compound; functional; specific interface energy γ_i [J m⁻²]
NbIr3 on CdS(000-1); ML-r2SCAN; 1.26
Si(001)–MgIr2 interface, with Ga segregation; ML-r2SCAN; -0.33
diamond(111)–PdIn interface; ML-r2SCAN; 4.13
Ga2AsP(001)–Hf2Cu interface; ML-r2SCAN; -0.23